Machine-learning estimates, not calculations

* P-31m PbSb2O6(11-20) on P42/mnm MgH2(101): estimated r²SCAN+rVV10 W_sep 1.3 J m-2
* Fm-3m Ni(111)/C2/m NbAs2(001) junction: estimated r²SCAN+rVV10 W_sep 3.7 J m-2